Values estimated by a neural network for possibly hypothetical materials (not simulated directly)

A phosphorus dopant on a silicon site in Ga₂SiSe [I4̄2d, #122] was studied in ML-DD-RSH-CAM (remark: further charges may be stable), where its ε(+/0) − E_v equals 1.78 eV. UCeO₅ [C2/c, #15] was studied in ML-DFT-HSE06, where its estimated energy band gap equals 3.31 eV.